Surrogate-model predictions

Crystal  Method  Remark  W_sep [J/m²]
film of orthorhombic GdScO₃(110) on orthorhombic Si₂N₂O(100)  estimated r²SCAN+rVV10  -  2.86
Pm-3m Cu3Au(110) on Pm-3m LaAlO3(110)  estimated r²SCAN+rVV10  this method failed a lab check: work of separation  1.51
film of monoclinic NbAs₂(201̄) on orthorhombic Cr₃C(001)  estimated r²SCAN+rVV10  -  4.2
Fm-3m ThN(100) on Cmcm YGe3(010)  estimated r²SCAN+rVV10  -  2.4
film of orthorhombic LaAsTe(001) on rhombohedral BiI₃(0001)  estimated r²SCAN+rVV10  -  0.35
Fm-3m Tl2PtCl6(111) on R-3m Bi2Te3(0001)  estimated r²SCAN+rVV10  -  0.26
film of cubic SrPd₂(100) on cubic CoSi(100)  estimated r²SCAN+rVV10  -  2.55
film of tetragonal Ti₃Ge(110) on monoclinic Lu₂WO₆(101)  estimated r²SCAN+rVV10  this method failed a lab check: work of separation  2.6
film of tetragonal Pa(101) on orthorhombic Fe₃Al₂Si₄(001)  estimated r²SCAN+rVV10  -  4.37
Pnnm OsAs2(010) on Fm-3m CaF2(110)  estimated r²SCAN+rVV10  -  0.42
P63/mmc Ru(0001) on P63/mmc NbSe2(0001)  estimated r²SCAN+rVV10  -  1.9
Cr(110)–LiTaO₃(112̄0) interface  estimated r²SCAN+rVV10  this method failed a lab check: a work of adhesion's change between two substrates  2.08
film of tetragonal V₃B₂(100) on orthorhombic YGe₃(001)  estimated r²SCAN+rVV10  -  3.22
film of hexagonal Sr(0001) on hexagonal Mg(101̄1)  estimated r²SCAN+rVV10  -  1.11
Fd-3m C(110) on Fm-3m MgS(100)  estimated r²SCAN+rVV10  -  0.57
Ir(001)–B-ended MgB₂(101̄4) interface  estimated r²SCAN+rVV10  this method has passed no lab check, and failed one on pairs that react  4.21
film of W(110) [Im3̄m] on TiSi₂(001) [Cmcm]  estimated r²SCAN+rVV10  -  4.35
film of trigonal HfTe₂(0001) on cubic Ca(111)  estimated r²SCAN+rVV10  -  1.68
film of rhombohedral Ni₃Se₂(101̄1) on cubic Cu₁₅Si₄(100)  estimated r²SCAN+rVV10  -  1.67
film of cubic Nb₃Sn(100) on hexagonal Zn(0001)  estimated r²SCAN+rVV10  -  2.77
W(110)–diamond-type C(001) interface  estimated r²SCAN+rVV10  this method failed its lab check  4.12
F-43m GaAs(100) on I-4 ZnAl2Se4(001)  estimated r²SCAN+rVV10  -  1.84
film of hexagonal CoSn(202̄1) on cubic Ir(111)  estimated r²SCAN+rVV10  -  4.01
film of cubic Pt(111) on rhombohedral InF₃(011̄2)  estimated r²SCAN+rVV10  this method failed a lab check: work of separation  0.74
film of hexagonal CoSn(0001) on cubic TmTl(111)  estimated r²SCAN+rVV10  -  3.03
film of tetragonal AgYTe₂(001) on cubic SnTe(100)  estimated r²SCAN+rVV10  -  0.39
film of cubic TmTl(110) on hexagonal Mg(0001)  estimated r²SCAN+rVV10  -  1.47
film of hexagonal Y₅Ge₃(0001) on cubic C(111)  estimated r²SCAN+rVV10  this method failed a lab check: work of separation  3.98
I4/mmm SrGa4(101) on P4/nmm LaSF(001)  estimated r²SCAN+rVV10  this method failed a lab check: work of separation  0.75
Fddd TiGe2(010) on Cmcm YSi(001)  estimated r²SCAN+rVV10  -  1.92
film of hexagonal Nb₂AlC(0001) on orthorhombic SrCaSn(100)  estimated r²SCAN+rVV10  this method failed a lab check: work of separation  1.64
film of cubic Rh(111) on hexagonal Pt₂B(0001)  estimated r²SCAN+rVV10  -  4.12